crystal	theory	remark	formation energy relative to the pure elements [eV per atom]
amorphous La–Si–Hf–O (15.8 at.% La, 10.1 at.% Si, 10.1 at.% Hf and 64 at.% O)	ML-r²SCAN+rVV10	a learned potential made the glass	-3.58
amorphous Hf–Si–Al–O–N (32.2 at.% Hf, 4.3 at.% Si, 2.3 at.% Al, 30.6 at.% O and 30.6 at.% N)	ML-r²SCAN+rVV10	a learned potential made the glass	-2.59
amorphous FeNbB (atomic ratio Fe:Nb:B = 59:7:34)	ML-r2SCAN meta-GGA	a learned potential made the glass	-0.05
amorphous Si–Zr–Ga–O (25.8 at.% Si, 6.4 at.% Zr, 1.3 at.% Ga and 66.4 at.% O)	ML-r²SCAN+rVV10	a learned potential made the glass	-3.04
amorphous CoYW (atomic ratio Co:Y:W = 55:43:2)	ML-r2SCAN meta-GGA	a learned potential made the glass	0.04
amorphous Si93Al7 oxynitride with 40% N	ML-r²SCAN+rVV10	a learned potential made the glass	-2.10
amorphous AgInAsSb (atomic ratio Ag:In:As:Sb = 43:6:14:37)	ML-r²SCAN+rVV10	a learned potential made the glass	0.17
amorphous Si64Ti14P12Al10 oxide	ML-r²SCAN+rVV10	a learned potential made the glass	-2.94